| Formula | Symmetry | System | Functional | Effective mass of electrons [m_e] |
|---|---|---|---|---|
| Ta4NiSb2Pb2O15 | R-3c | - | ML-r²SCAN | 1.0 |
| H11C9IO2 | No. 44 | - | ML-r2SCAN+rVV10 | 5 |
| CeUH2Br4 | P-6m2 | - | ML-r2SCAN+rVV10 | 25 |
| BP | P63mc | - | ML-r2SCAN+rVV10 | 0.4 |
| MgLiSiS | No. 166 | - | ML-HSE06 with spin-orbit coupling where it matters, over all directions | 0.4 |
| PbCo2P4O14 | No. 2 | - | ML-r2SCAN+U | 16 |
| MnPO4 (manganic phosphate) | No. 15 | - | ML-r2SCAN+U | 2.2 |
| UAs2ICl2O4 | No. 2 | - | ML-r2SCAN+rVV10 | 12 |
| Cd4TeSe3 | No. 160 | - | ML-r2SCAN+rVV10 | 0.10 |
| Ba8Sb4SO | No. 1 | carriers: both | ML-HSE06 with spin-orbit coupling where it matters | 0.5 |
| Ga2Zn3SeS5 | No. 160 | - | ML-r²SCAN | 0.19 |
| GeAs2PS6O6 | No. 1 | - | ML-r2SCAN+rVV10 | 5 |
| Al6Ca3N8 | No. 55 | - | ML-r²SCAN | 0.5 |
| CuLaTeSe | No. 156 | - | ML-r2SCAN+rVV10 | 0.8 |
| C10H18F6N4Si | No. 4 | - | ML-r2SCAN+rVV10 | 8 |
| Gd2W3O12 (gadolinium tungstate) | No. 60 | - | ML-r2SCAN+U | 2.3 |
| TbBiV2O8 | I-4m2 | - | ML-r²SCAN | 1.6 |
| KPuH2Br8 | P-1 | - | ML-r2SCAN+rVV10 | 16 |
| WCuNi2O6 | No. 139 | - | ML-r²SCAN | 4 |
| SrV2F12 | P21 | - | ML-r2SCAN+U | 27 |
| WMgLaBaO5N | No. 1 | - | ML-r²SCAN | 2.0 |
| NaCeSe2 | R-3m | - | ML-r2SCAN+rVV10 | 12 |
| Sc2PdBaO6 | No. 12 | - | ML-r²SCAN | 5 |
| C24H28B2N16O2Sr | P-1 | - | ML-r2SCAN+rVV10 | 8 |
| Co4ScCaO7 | No. 9 | - | ML-r2SCAN+U | 14 |
| CrTaCoO4 | No. 74 | - | ML-r2SCAN+U | 1.3 |
| CeAgNaO3 | No. 11 | - | ML-r²SCAN | 37 |
| Ag2Cs4SbP | No. 38 | - | ML-r2SCAN+rVV10 | 0.4 |
| CuInNaCl9 | No. 7 | - | ML-r2SCAN+rVV10 | 9 |
| C20H28N2O4 | No. 2 | - | ML-r2SCAN+rVV10, without spin-orbit coupling, over all directions | 6 |
| Hg2Ag6AmLiFr2I12 | No. 225 | - | ML-r2SCAN+rVV10 | 0.4 |
| Na2CsP11 | No. 46 | - | ML-r²SCAN | 1.5 |